Machine-learning estimates, not calculations

Q: What does estimated r2SCAN+rVV10 give for P21/m MoTe2(001) on P63/mmc Ti2GaC(0001)?
A: The separation work is 2.3 J/m^2.

Q: What does estimated r2SCAN+rVV10 give for the FePd(101)/MgTe(10-10) interface (remark: this method failed a lab check: work of separation)?
A: The separation work is 1.2 J/m^2.

Q: What does estimated r2SCAN+rVV10 give for P6/mmm MgB2(10-11) on P4/mbm Hf3Si2(110)?
A: The separation work is 4 J/m^2.

Task: estimate the estimated r2SCAN+rVV10 result for the FeNi3(100)/SrTe(100) interface (remark: this method failed a lab check: work of separation).
Answer: separation work 1.3 J/m^2

Task: estimate the estimated r2SCAN+rVV10 result for the ScPd3(100)/CdF2(111) interface (remark: this method failed a lab check: work of separation).
Answer: separation work 1.5 J/m^2

Task: estimate the estimated r2SCAN+rVV10 result for the YSb(100)/ThSe(100) interface.
Answer: separation work 1 J/m^2

Task: estimate the estimated r2SCAN+rVV10 result for the ScS(100)/Pd(100) interface.
Answer: separation work 2.9 J/m^2

Q: What does estimated r2SCAN+rVV10 give for the Cu(111)/InP(110) interface (remark: this method failed a lab check: work of separation)?
A: The separation work is 1.7 J/m^2.

Q: What does estimated r2SCAN+rVV10 give for the ScPt3(110)/Nb2B3(010) interface?
A: The separation work is 4.7 J/m^2.

Task: estimate the estimated r2SCAN+rVV10 result for Fm-3m DyH2(110) on Pm-3m LaZn(110).
Answer: separation work 1.8 J/m^2

Q: What does estimated r2SCAN+rVV10 give for Pm-3m ErMg(110) on Cmc21 Si2N2O(110) (remark: this method failed a lab check: work of separation)?
A: The separation work is 2.9 J/m^2.

Q: What does estimated r2SCAN+rVV10 give for the LaScO3(001)/WSe2(0001) interface?
A: The separation work is 0.4 J/m^2.

Q: What does estimated r2SCAN+rVV10 give for the IrSi(010)/Nb(111) interface?
A: The separation work is 4.6 J/m^2.

Q: What does estimated r2SCAN+rVV10 give for P6/mmm NbAu2(11-20) on Pnma LaAsTe(001) (remark: this method failed a lab check: work of separation)?
A: The separation work is 1.9 J/m^2.

Task: estimate the estimated r2SCAN+rVV10 result for Fd-3m LuIr2(100) on Cmcm HfTe5(010).
Answer: separation work 1.7 J/m^2

Task: estimate the estimated r2SCAN+rVV10 result for the Ru2Si(100)/Sr(10-10) interface.
Answer: separation work 2.7 J/m^2